A fitted model's guesses for possibly hypothetical materials:

| compound | symmetry | method | effective mass of electrons [m0] |
|---|---|---|---|
| ZrCe$_2$O$_6$ | P$\bar{3}$m1 | ML-r2SCAN | 14.4 |